Surrogate-model predictions for known or invented materials

ML-r2SCAN predicts that tetragonal Sc<sub>8</sub>NSb<sub>5</sub> [I-4] has a C66 of 42 GPa.

ML-r2SCAN predicts that orthorhombic In<sub>2</sub>Cu<sub>3</sub> [Cmce] has a C66 of 43 GPa.